Predictions of a model fitted to DFT for materials that may not exist (not first-principles results):

TiAuZn2 in Cmcm, orthorhombic | ML-r²SCAN | ε2 at 1 eV excluding the intraband (Drude) term 35